Machine-learning estimates, not calculations

R-3m PtCoO2(0001) on P63/mmc NiSb(10-10) by ML-estimated r2SCAN+rVV10 => work of separation 3.8 J/m²
Pm (0001)/hexagonal La (0001) interface by ML-estimated r2SCAN+rVV10 => work of separation 2.03 J/m²
hexagonal Co (10-10)/Ba2ZnBi2 (010) interface by ML-estimated r2SCAN+rVV10 (remark: this method failed a lab check: work of separation) => work of separation 1.45 J/m²
Fd-3m Bi2Ir2O7(110) on Pm-3m Ni3Ge(110) by ML-estimated r2SCAN+rVV10 => work of separation 3.32 J/m²
CdSnP2 (110)/RbDyS2 (10-14) interface by ML-estimated r2SCAN+rVV10 => work of separation 0.63 J/m²
PtO2 (010)/KErTe2 (10-14) interface by ML-estimated r2SCAN+rVV10 => work of separation 1.82 J/m²
ThCl4 (001)/MgSe (100) interface by ML-estimated r2SCAN+rVV10 => work of separation 0.5 J/m²
Ta4AlC3 (0001)/Na3Sb (0001) interface by ML-estimated r2SCAN+rVV10 (remark: this method failed a lab check: work of separation) => work of separation 1.33 J/m²
TaC (100)/Ta2Si (211) interface by ML-estimated r2SCAN+rVV10 => work of separation 2.93 J/m²
YIr2 (110)/PrHg (110) interface by ML-estimated r2SCAN+rVV10 => work of separation 3.31 J/m²
CuAlS2 (101)/CaNb2O6 (100) interface by ML-estimated r2SCAN+rVV10 => work of separation 0.46 J/m²
CuScS2 (11-20)/cubic CdS (110) interface by ML-estimated r2SCAN+rVV10 => work of separation 0.61 J/m²
Bi2Te2Se (0001)/Se (10-10) interface by ML-estimated r2SCAN+rVV10 => work of separation 0.21 J/m²
Pb (001) on top of Ti5Si3 (10−10) by ML-estimated r2SCAN+rVV10 (remark: this method has passed no lab check, and failed one on pairs that react) => work of separation 1.5 J/m²
Mo2C (010)/KLaTe2 (10-11) interface by ML-estimated r2SCAN+rVV10 (remark: this method failed a lab check: work of separation) => work of separation 1.45 J/m²
TiSi2 (111) [Fddd]/hexagonal La (0001) interface by ML-estimated r2SCAN+rVV10 => work of separation 2.7 J/m²
PrH2 (110)/Ta (100) interface by ML-estimated r2SCAN+rVV10 => work of separation 2.36 J/m²
Pca21 HfO2(100) on I4/mcm Ba3SiO5(001) by ML-estimated r2SCAN+rVV10 => work of separation 1.41 J/m²
Nb2B3 (111)/TiRu (111) interface by ML-estimated r2SCAN+rVV10 => work of separation 4.07 J/m²
YH2 (111)/AlF3 (0001) interface by ML-estimated r2SCAN+rVV10 (remark: this method failed a lab check: work of separation) => work of separation 0.67 J/m²
MgAu (100)/Zr3AlN (001) interface by ML-estimated r2SCAN+rVV10 => work of separation 3.07 J/m²
Rh (100)/LaZn5 (0001) interface by ML-estimated r2SCAN+rVV10 => work of separation 4.39 J/m²